Neural-network predictions for known or invented materials

| formula | space group | functional | shear elastic modulus [GPa] |
|---|---|---|---|
| SnZn6Zr | P4/mmm | ML-r2SCAN | 42.1 |
| HfTiGa2Fe15 | Pm | ML-r2SCAN | 69 |
| Cs2F6KSb | Fm-3m | ML-r²SCAN+rVV10 | 13.9 |
| CuPm6S5 | C2/m | ML-r²SCAN+D4 | 47.7 |
| Nb7Ni21Tc3Ti | F222 | ML-r2SCAN | 95 |
| Ga3GeV2 | P1 | ML-r2SCAN | 83 |
| CsLaSSe | R3m | ML-r²SCAN+rVV10 | 21.1 |
| SbFeBr4 | P4/nnc | ML-r2SCAN | 4.89 |
| Ag3Zr | I4/mmm | ML-r2SCAN | 36.8 |
| Br6MgSr2 | P21/c | ML-r²SCAN+rVV10 | 11.8 |
| Cs2LiGdH6 | Cm | ML-r²SCAN+rVV10 | 10.5 |
| TeP2Pb2WO13 | P-1 | ML-r2SCAN | 33.9 |
| Ga5HfMg | P4/mmm | ML-r2SCAN | 23.3 |
| CuPd4Sn5 | P4/mmm | ML-r2SCAN | 22.7 |
| STe3 | C2 | ML-r²SCAN+rVV10 | 12.8 |
| Al6Cu12Ga3La2Sc | P42/mnm | ML-r2SCAN | 60 |
| K(NO3)2 | C2/c | ML-r2SCAN | 5.9 |
| Cu3O8P2 | I-4 | ML-r²SCAN+rVV10 | 50 |
| Al17N3O21 | P1 | ML-r2SCAN | 143 |
| Cu2S3Y2 | R-3m | ML-r2SCAN | 37.8 |
| PbTiO3 | R3m | ML-r2SCAN | 47.2 |
| AuMg2Pd4Sb | R-3m | ML-r2SCAN | 29.4 |
| Rb2Cd2Po2S | C2/m | ML-r²SCAN+rVV10 | 10.6 |
| GeMn2O5 | C2/c | ML-r²SCAN+U+rVV10 | 65 |
| GaNi3Zn4 | P4/mmm | ML-r2SCAN | 48.3 |
| Ga4SeYZn6 | P-6m2 | ML-r2SCAN | 28.6 |
| Na2NiSeS | Cmc21 | ML-r2SCAN | 18.7 |
| GaIr5Ta4 | Pmmm | ML-r2SCAN | 114 |
| BO8Rb3V2 | P3m1 | ML-r2SCAN | 21.9 |
| Ni3Sc2Zn | P63/mmc | ML-r2SCAN | 59 |
| CN2Sc4 | C2/m | ML-r2SCAN | 105 |
| S4ScTl2Y | C2/m | ML-r²SCAN+rVV10 | 29.0 |